cubic Cs2PbCl6(111)/monoclinic ScAl3N4(010) [wurtzite (11-20)] heterointerface; ML-r2SCAN+rVV10 with HSE06 band edges; valence offset (film less substrate) -1.30 eV
rhombohedral Sb(0001)/triclinic In4Sn3O12(001) stack; ML-r2SCAN+rVV10 (remark: this method failed a lab check); work of separation 0.66 J/m²
cubic Ge(110)/matlockite-type PbBrF(001) heterointerface; ML-r2SCAN+rVV10 with HSE06 band edges; valence offset (film less substrate) 2.81 eV
La7 Po8(110) slab (No. 225); ML-r²SCAN; surface energy 0.51 J/m²